# Learned estimates of DFT results for materials that may not exist (not first-principles results)

FeNi₄P₁₆ in C2/c by ML-DFT (r2SCAN) → universal anisotropy index 0.08
In₂Ag₆PbF₁₅ in C2/c by ML-DFT (r2SCAN) → universal anisotropy index 1.6